We used a machine-learned model to estimate what the named method would give for every value below; these are not calculations or measurements. Some random noise has been added.

The surrogate HSE06 prediction for the pairing energy (isolated neutral defects minus neutral pair, positive if bound) of the F_O substitutional defect immediately neighbouring the H interstitial in Y2O3 (Ia-3) is 1.13 eV.
When the nearest-neighbour pair of Ge at a site normally held by W and an extra Zn atom on the monolayer in monolayer WSe2 is treated with surrogate HSE06, the neutral-state binding energy is 2.6 eV.
Next is the Co interstitial paired with substitutional Sb on the Te site at nearest-neighbour distance in zinc-blende ZnTe, where surrogate HSE06 puts the association energy (energy released on pairing, with all species neutral) at 2.1 eV.
The surrogate HSE06 functional places the pair stabilization energy (energy saved by combining two neutral defects into a neutral complex) for N at a site normally held by O and the Fe_i defect on neighbouring sites in monoclinic ZrO2 at 3.8 eV.
Surrogate HSE06 puts the defect-defect binding energy for Y at a site normally held by La and one Ta atom in an interstitial position side by side in LaAlO3 (remark: all defects neutral) at about 2.25 eV.
The pairing energy (isolated neutral defects minus neutral pair, positive if bound) that surrogate HSE06 assigns to interstitial Zn with one As atom in place of a host Se atom as its nearest neighbour in bulk 2H-WSe2 is 2.08 eV.
Surrogate HSE06 puts the complex binding energy (sum of the two neutral formation energies minus that of the neutral pair) for InGaZnO4 (P2/m) with Fe on the Ga sublattice sitting right next to an extra O atom between lattice sites at 0.2 eV.
Evaluating the defect-pair binding energy for the Na_Ge substitutional defect and a single Co interstitial in adjacent positions in the rutile GeO2 lattice (remark: all defects neutral) with surrogate HSE06 gives about 6.35 eV.
What does surrogate HSE06 give for the neutral-state binding energy of an extra Pd atom between lattice sites in the first coordination shell of interstitial vanadium in 3C-SiC? 2.4 eV.
